amorphous As50W21H29
functional: ML-r2SCAN+rVV10
remark: a learned potential made the glass
E: 62 GPa

Al0.8Hf0.17Si0.03O0.868N0.488 glass
functional: ML-r2SCAN+rVV10
remark: a learned potential made the glass
E: 179 GPa

non-crystalline Fe61Ti22Co17
functional: ML-r2SCAN meta-GGA
remark: a learned potential made the glass; the modulus is about 15% above a fully relaxed glass's
E: 138 GPa

amorphous As23Se56Te21
functional: ML-r2SCAN+rVV10
remark: a learned potential made the glass
E: 15 GPa

Ge12Se88 glass
functional: ML-r2SCAN+rVV10
remark: a learned potential made the glass
E: 12 GPa

non-crystalline Ni82Hf11Mo7
functional: ML-r2SCAN meta-GGA
remark: a learned potential made the glass; the modulus is about 15% above a fully relaxed glass's
E: 130 GPa

amorphous Si69Y26Al5 oxynitride with 30% N
functional: ML-r2SCAN+rVV10
remark: a learned potential made the glass
E: 118 GPa

Ge33S7Te60 glass
functional: ML-r2SCAN+rVV10
remark: a learned potential made the glass
E: 22 GPa

B29C65H6 glass (ρ = 2.493 g/cm³)
functional: ML-r2SCAN+rVV10
remark: a learned potential made the glass
E: 339 GPa

32.5In2O3-37.1SnO2-30.5HfO2 glass (mol%)
functional: ML-r2SCAN+rVV10
remark: a learned potential made the glass
E: 121 GPa

amorphous C89B5N6 at 3.338 g/cm³
functional: ML-r2SCAN+rVV10
remark: a learned potential made the glass
E: 723 GPa

amorphous Co70Ti30 oxide
functional: ML-r2SCAN+rVV10
remark: a learned potential made the glass
E: 113 GPa

amorphous Sb13Te80Se7
functional: ML-r2SCAN+rVV10
remark: a learned potential made the glass
E: 20 GPa

Al19B10In7Se64 glass
functional: ML-r2SCAN+rVV10
remark: a learned potential made the glass
E: 27 GPa

59.5B2O3-20.7Al2O3-19.8HfO2 glass (mol%)
functional: ML-r2SCAN+rVV10
remark: a learned potential made the glass
E: 61 GPa

amorphous Nb22Se13Ge11Te54
functional: ML-r2SCAN+rVV10
remark: a learned potential made the glass
E: 28 GPa

non-crystalline Sb23Sn15Zn14Ti48
functional: ML-r2SCAN+rVV10
remark: a learned potential made the glass
E: 81 GPa

amorphous Si76Mg24 oxynitride with 44% N
functional: ML-r2SCAN+rVV10
remark: a learned potential made the glass
E: 147 GPa

52.7In2O3·47.3SnO2 glass
functional: ML-r2SCAN+rVV10
remark: a learned potential made the glass
E: 114 GPa

42.2B2O3-43.8WO3-14.1Al2O3 glass (mol%)
functional: ML-r2SCAN+rVV10
remark: a learned potential made the glass
E: 38 GPa

As34Ag28Se38 glass
functional: ML-r2SCAN+rVV10
remark: a learned potential made the glass
E: 32 GPa

amorphous Hf81Zr13Ta6 oxide
functional: ML-r2SCAN+rVV10
remark: a learned potential made the glass
E: 147 GPa

amorphous Sn35Ta25In21W19 oxide
functional: ML-r2SCAN+rVV10
remark: a learned potential made the glass
E: 92 GPa

amorphous B21C65H14 at 2.522 g/cm³
functional: ML-r2SCAN+rVV10
remark: a learned potential made the glass
E: 368 GPa